Surrogate-model predictions

estimated r²SCAN+rVV10 predicts that AlPO4(0001) (P3121) covered by Ge2ON2(100) (Cmc21) has a work of separation of 2 J m-2. estimated r²SCAN+rVV10 gives Rh(111) on PbO(001) (litharge structure) (remark: this method failed a lab check: a work of adhesion's change between two substrates) a work of separation of 1.3 J m-2. estimated r²SCAN+rVV10 predicts that CuGaSe2(110) (I-42d) covered by NaErS2(10-14) (R-3m) has a work of separation of 0.6 J m-2. estimated r²SCAN+rVV10 predicts that Fd-3m Fe3O4(110) on Cmcm CrB(010) has a work of separation of 3.8 J m-2. estimated r²SCAN+rVV10 gives Cu(100) (Fm-3m) covered by Ti2AlC(0001) (P63/mmc) a work of separation of 4.4 J m-2. estimated r²SCAN+rVV10 predicts that Rh(001) on Re-terminated ReB2(0001) (remark: this method has passed no lab check, and failed one on pairs that react) has a work of separation of 6 J m-2. estimated r²SCAN+rVV10 gives BaCl2(001) (Pnma) covered by W(110) (Im-3m) (remark: this method failed a lab check: work of separation) a work of separation of 0.7 J m-2. estimated r²SCAN+rVV10 predicts that NaRhO2(0001) (R-3m) covered by Al(111) (Fm-3m) (remark: this method failed a lab check: work of separation) has a work of separation of 0.7 J m-2. estimated r²SCAN+rVV10 predicts that TlErS2(0001) (R-3m) covered by MnTe(0001) (P63/mmc) has a work of separation of 0.4 J m-2. estimated r²SCAN+rVV10 predicts that ZrGe(010) (Pnma) covered by LuS(100) (Fm-3m) has a work of separation of 1.7 J m-2. estimated r²SCAN+rVV10 gives Co2Si(001) (Pnma) covered by TiN(100) (Fm-3m) a work of separation of 2.4 J m-2. estimated r²SCAN+rVV10 predicts that HfSi(110) (Pnma) covered by WC(10-11) (P-6m2) has a work of separation of 3.6 J m-2.